{"compound": "ZnS₁₋ₓTeₓ (x = 0.8125)/In₀.₈₇₅Al₀.₀₆₂₅Ga₀.₀₆₂₅P heterojunction on a (001) InP substrate", "method": "ML-HSE06 with spin–orbit coupling", "remark": "this method failed a lab check", "hole barrier from the first layer into the second [eV]": 0.4}
{"compound": "AlₓGa₁₋ₓAs (x = 0.8125)/HgₓCd₁₋ₓS (x = 0.1875) heterojunction on a (001) GaAs substrate", "method": "ML-HSE06 with spin–orbit coupling", "remark": "this method failed a lab check", "hole barrier from the first layer into the second [eV]": 0.8}
{"compound": "In₀.₆₈₇₅Al₀.₃₁₂₅As₀.₇₅Sb₀.₂₅/AlAs₁₋ₓSbₓ (x = 0.4375) heterojunction on a (001) InP substrate", "method": "ML-HSE06 with spin–orbit coupling", "remark": "this method failed a lab check", "hole barrier from the first layer into the second [eV]": 0.3}
{"compound": "In0.1875Ga0.8125As0.6875Sb0.3125/AlAs0.0625Sb0.9375 on GaSb(001)", "method": "ML-HSE06 with spin–orbit coupling", "remark": "this method failed a lab check", "hole barrier from the first layer into the second [eV]": 0.3}
{"compound": "AlAs₁₋ₓSbₓ (x = 0.875)/Hg₀.₅Cd₀.₃₇₅Mg₀.₁₂₅S₀.₅₆₂₅Te₀.₄₃₇₅ heterojunction on a (001) GaSb substrate", "method": "ML-HSE06 with spin–orbit coupling", "remark": "this method failed a lab check", "hole barrier from the first layer into the second [eV]": 0.5}
{"compound": "AlₓGa₁₋ₓSb (x = 0.25)/AlAs₁₋ₓPₓ (x = 0.75) heterojunction on a (001) GaAs substrate", "method": "ML-HSE06 with spin–orbit coupling", "remark": "this method failed a lab check", "hole barrier from the first layer into the second [eV]": 1.8}
{"compound": "AlₓGa₁₋ₓAs (x = 0.5)/In₀.₃₁₂₅Al₀.₅₆₂₅Ga₀.₁₂₅P heterojunction on a (001) GaAs substrate", "method": "ML-HSE06 with spin–orbit coupling", "remark": "this method failed a lab check", "hole barrier from the first layer into the second [eV]": 0.5}
{"compound": "Mg0.125Zn0.875O/Cd0.25Zn0.75O on AlN(0001)", "method": "ML-HSE06 with spin–orbit coupling", "remark": "this method failed a lab check", "hole barrier from the first layer into the second [eV]": -0.2}
{"compound": "InₓGa₁₋ₓAs (x = 0.5625)/In₀.₃₁₂₅Al₀.₆₈₇₅As₀.₉₃₇₅P₀.₀₆₂₅ heterojunction on a (110) AlAs₀.₁₈₇₅Sb₀.₈₁₂₅ substrate", "method": "ML-HSE06 with spin–orbit coupling", "remark": "this method failed a lab check", "hole barrier from the first layer into the second [eV]": 0.3}
{"compound": "In₀.₄₃₇₅Al₀.₅₆₂₅As₀.₅₆₂₅Sb₀.₄₃₇₅/In₀.₆₂₅Al₀.₃₇₅As₀.₈₁₂₅Sb₀.₁₈₇₅ heterojunction on a (001) InAs₀.₈₁₂₅Sb₀.₁₈₇₅ substrate", "method": "ML-HSE06 with spin–orbit coupling", "remark": "this method failed a lab check", "hole barrier from the first layer into the second [eV]": 0.0}
{"compound": "In₀.₁₈₇₅Ga₀.₈₁₂₅As₀.₆₈₇₅Sb₀.₃₁₂₅/InₓAl₁₋ₓP (x = 0.6875) heterojunction on a (001) InP substrate", "method": "ML-HSE06 with spin–orbit coupling", "remark": "this method failed a lab check", "hole barrier from the first layer into the second [eV]": 0.8}
{"compound": "In0.4375Al0.4375Ga0.125As0.25P0.75/InAs0.1875P0.5Sb0.3125 on InP(001)", "method": "ML-HSE06 with spin–orbit coupling", "remark": "this method failed a lab check", "hole barrier from the first layer into the second [eV]": -0.7}
{"compound": "AlₓGa₁₋ₓP (x = 0.25)/GaAs₁₋ₓPₓ (x = 0.625) heterojunction on a (110) GaP substrate", "method": "ML-HSE06 with spin–orbit coupling", "remark": "this method failed a lab check", "hole barrier from the first layer into the second [eV]": -0.5}
{"compound": "indium arsenide/Ga₀.₁₈₇₅Al₀.₈₁₂₅As₀.₈₇₅P₀.₁₂₅ heterojunction on a (001) InP substrate", "method": "ML-HSE06 with spin–orbit coupling", "remark": "this method failed a lab check", "hole barrier from the first layer into the second [eV]": 0.4}
{"compound": "AlₓGa₁₋ₓAs (x = 0.3125)/In₀.₃₇₅Al₀.₆₂₅As₀.₄₃₇₅P₀.₅₆₂₅ heterojunction on a (110) Ge substrate", "method": "ML-HSE06 with spin–orbit coupling", "remark": "this method failed a lab check", "hole barrier from the first layer into the second [eV]": 0.4}
{"compound": "ZnₓCd₁₋ₓSe (x = 0.5625)/ZnS₀.₂₅Se₀.₀₆₂₅Te₀.₆₈₇₅ heterojunction on a (001) GaAs substrate", "method": "ML-HSE06 with spin–orbit coupling", "remark": "this method failed a lab check", "hole barrier from the first layer into the second [eV]": -0.8}
{"compound": "ZnSe0.9375Te0.0625/In0.0625Al0.3125Ga0.625P on GaAs(001)", "method": "ML-HSE06 with spin–orbit coupling", "remark": "this method failed a lab check", "hole barrier from the first layer into the second [eV]": -0.3}
{"compound": "Ge/Si0.15625Ge0.8125Sn0.03125 on GaAs(001)", "method": "ML-HSE06 with spin–orbit coupling", "remark": "this method failed a lab check", "hole barrier from the first layer into the second [eV]": 0.1}
{"compound": "In₀.₁₂₅Al₀.₈₁₂₅Ga₀.₀₆₂₅Sb/InₓGa₁₋ₓSb (x = 0.4375) heterojunction on a (001) InP substrate", "method": "ML-HSE06 with spin–orbit coupling", "remark": "this method failed a lab check", "hole barrier from the first layer into the second [eV]": -0.5}
{"compound": "In₀.₈₁₂₅Ga₀.₁₈₇₅As₀.₅₆₂₅P₀.₄₃₇₅/InₓGa₁₋ₓAs (x = 0.375) heterojunction on a (001) InP substrate", "method": "ML-HSE06 with spin–orbit coupling", "remark": "this method failed a lab check", "hole barrier from the first layer into the second [eV]": -0.2}
{"compound": "GaAs₁₋ₓPₓ (x = 0.375)/GaAs₁₋ₓPₓ (x = 0.625) heterojunction on a (110) GaAs substrate", "method": "ML-HSE06 with spin–orbit coupling", "remark": "this method failed a lab check", "hole barrier from the first layer into the second [eV]": 0.1}
{"compound": "InₓGa₁₋ₓAs (x = 0.75)/indium phosphide heterojunction on a (001) GaAs substrate", "method": "ML-HSE06 with spin–orbit coupling", "remark": "this method failed a lab check", "hole barrier from the first layer into the second [eV]": 0.6}
{"compound": "In0.3125Al0.625Ga0.0625As0.625P0.375/In0.5625Al0.3125Ga0.125As0.5Sb0.5 on CdSe0.6875Te0.3125(110)", "method": "ML-HSE06 with spin–orbit coupling", "remark": "this method failed a lab check", "hole barrier from the first layer into the second [eV]": -0.4}
{"compound": "AlP₁₋ₓSbₓ (x = 0.0625)/aluminum arsenide heterojunction on a (001) GaAs₀.₁₂₅P₀.₈₇₅ substrate", "method": "ML-HSE06 with spin–orbit coupling", "remark": "this method failed a lab check", "hole barrier from the first layer into the second [eV]": -0.3}